Approximate values: calculated results with some random noise added.

Question: For 1L-AlOCl/1L-Ca(OH)2, what is the CBO (AlOCl relative to Ca(OH)2) in approximate r2SCAN+rVV10 with HSE06 band edges? Answer: about 0.1 eV.
In this work, the CBO (PtTeS relative to WTeS) for 1L-PtTeS/1L-WTeS at the approximate r2SCAN+rVV10 with HSE06 band edges level is about -0.83 eV.
We consider 1L-SrFI/1L-HfSe2, for which the approximate r2SCAN+rVV10 with HSE06 band edges CBO (SrFI relative to HfSe2) is 3.36 eV.
The approximate r2SCAN+rVV10 with HSE06 band edges data give the CBO (CdPSe3 relative to WS2) for 1L-CdPSe3/1L-WS2 as about 0.11 eV.
The table lists the approximate r2SCAN+rVV10 with HSE06 band edges CBO (MgI2 relative to MoSe2) for 1L-MgI2/1L-MoSe2 as 1.45 eV.
The approximate r2SCAN+rVV10 with HSE06 band edges CBO (MgCl2 relative to WSi2N4) for MgCl2 on WSi2N4 is 1.38 eV.
Approximate r2SCAN+rVV10 with HSE06 band edges predicts the CBO (LaOCl relative to CdBr2) for LaOCl on CdBr2 to be about 1.0 eV.
Going by approximate r2SCAN+rVV10 with HSE06 band edges, the CBO (Mo0.5W0.5S2 relative to WTe2) for 1L-Mo0.5W0.5S2/1L-WTe2 should be about -0.25 eV.
The approximate r2SCAN+rVV10 with HSE06 band edges data give the CBO (BiOCl relative to In2Se3-oct) for 1L-BiOCl/1L-In2Se3-oct as about 0.56 eV.
For the CBO (In2Se3-tet relative to GaSe) of In2Se3-tet on GaSe, approximate r2SCAN+rVV10 with HSE06 band edges yields about -0.7 eV.
